Machine-learning estimates, not calculations

ML-HSE06 predicts that Be occupying one Al site next to C substituting for O in θ-Al2O3 (remark: shallow levels aren't counted) has a transition level above valence band (-2/-3) of 5.5 eV.
ML-predicted HSE06 predicts that Al on Hf's site next to Ca on Hf's site in polar orthorhombic HfO2 (remark: shallow levels aren't counted) has a E(-1/-3) − E_VBM of 1.79 eV.